Calculated results with some random noise added

Q: What does approximate HSE06 give for Sc substituting for Hf and N substituting for O side by side in HfO2 (space group Pca21)?
A: The thermodynamic charge transition level (0/-2) from the valence band is 1.93 eV.

Task: estimate the approximate HSE06 result for Ge replacing a Ga atom paired with an extra, interstitial N atom in wurtzite GaN (space group P63mc).
Answer: E(+2/+1) − E_VBM 1.25 eV